{"compound": "iron platinum carbide (Fe₇PtC₂)", "space_group": "Fm3̄m", "method": "ML-r2SCAN", "reflectivity at 450 nm [%]": 48.9}
{"compound": "Mn₄PtGa intermetallic", "space_group": "Cmmm", "method": "ML-r2SCAN", "reflectivity at 450 nm [%]": 49.1}
{"compound": "La₃ScZn₂Ge₆Ir₂Rh₆", "space_group": "P6̄2m", "method": "ML-r2SCAN", "reflectivity at 450 nm [%]": 46.6}
{"compound": "zirconium rhodium silicide (Zr₂Rh₅Si)", "space_group": "Pbam", "method": "ML-r2SCAN", "reflectivity at 450 nm [%]": 54.8}
{"compound": "SrMgNi2Ge2", "space_group": "P-3m1", "method": "ML-r2SCAN", "reflectivity at 450 nm [%]": 35.2}
{"compound": "Sc₃Zn₁₃Pd₂Rh₁₆ intermetallic", "space_group": "P6̄m2", "method": "ML-r2SCAN", "reflectivity at 450 nm [%]": 53.4}
{"compound": "Mg₂In₃ intermetallic", "space_group": "R3̄m", "method": "ML-r2SCAN", "reflectivity at 450 nm [%]": 89.0}
{"compound": "HfNiPd₂ intermetallic", "space_group": "P6₃/mmc", "method": "ML-r2SCAN", "reflectivity at 450 nm [%]": 58.0}
{"compound": "Sr5LaSe6", "space_group": "Cmc21", "method": "ML-r²SCAN+rVV10", "reflectivity at 450 nm [%]": 15.1}
{"compound": "TiGa₆ intermetallic", "space_group": "P6₃/mmc", "method": "ML-r2SCAN", "reflectivity at 450 nm [%]": 62.9}
{"compound": "SrHoAuIn intermetallic", "space_group": "F4̄3m", "method": "ML-r2SCAN", "reflectivity at 450 nm [%]": 51.3}
{"compound": "rhodium aluminum silicide (Rh₃Al₃Si₂)", "space_group": "Cmcm", "method": "ML-r2SCAN", "reflectivity at 450 nm [%]": 41.0}
{"compound": "WOsTeS₃", "space_group": "P3m1", "method": "ML-r²SCAN+rVV10", "reflectivity at 450 nm [%]": 40.2}
{"compound": "IrPt₄Cu₃ intermetallic", "space_group": "I4/mmm", "method": "ML-r2SCAN", "reflectivity at 450 nm [%]": 66.9}
{"compound": "Al₂V₂Tc₄BC", "space_group": "P4/mmm", "method": "ML-r2SCAN", "reflectivity at 450 nm [%]": 53.6}
{"compound": "rhodium gallium tin boride (Rh₆Ga₃Sn₂B₂)", "space_group": "P6̄2m", "method": "ML-r2SCAN", "reflectivity at 450 nm [%]": 44.4}